At the ML-r²SCAN+rVV10 with HSE06 band edges level, the LiTaO₃(11−20) (lithium niobate structure)/Ag(001) interface shows an n-type SBH of 1.14 eV.
At the ML-r²SCAN+rVV10 level, amorphous Li19Se62Nb19 (remark: a learned potential made the glass) shows a Young's modulus of elasticity of 30.2 GPa.
At the ML-r²SCAN+rVV10 level, Rb₂P₃(001)/hexagonal MoTe₂(0001) (remark: this method failed a lab check) shows an ideal work of separation of 0.27 J/m².
According to ML-r²SCAN+rVV10, a-In₀.₃₉Ge₀.₃₂Se₀.₂₉ (remark: a learned potential made the glass) has a density of 5.79 g cm⁻³.